Machine-learning estimates, not calculations

At the ML-predicted HSE06 hybrid DFT level, a vacancy–P defect pair (V_O–P_O) in hafnium(IV) oxide (space group No. 29) shows a pairing energy for P_O (q = -1) + V_O (q = 0) -> (P_O-V_O) (q = -1) (isolated defects minus complex) of 0.43 eV.
At the surrogate HSE06 hybrid DFT level, a Zr–K defect pair (Zr_Al–K_Al) in sapphire (aluminum(III) oxide) (remark: shallow levels aren't counted) shows a transition level ε(2−/3−) measured from the VBM of 7.99 eV.
According to ML-r2SCAN meta-GGA, V_Si-mediated Re_Si diffusion in 3C-carborundum (space group No. 216) (2- charge state) has a migration barrier of 3.69 eV.
According to ML-estimated HSE06 hybrid DFT, an O–O defect pair (Oᵢ–O_N) in gallium mononitride has a pairing energy for O_N (q = +1) + Oᵢ (q = 0) -> (O_N-Oᵢ) (q = +1) (isolated defects minus complex) of 0.4 eV.
According to estimated HSE06 hybrid DFT, P on Si's site next to interstitial Na in diamond cubic Si (space group Fd-3m) (remark: shallow levels aren't counted) has a transition level ε(2+/0) measured from the VBM of 0.84 eV.